Output of a DFT surrogate for materials that may not exist (not first-principles results):

SrMgCdP2 [P21/m], (11-1) surface by ML-r²SCAN -> ionization energy 3.97 eV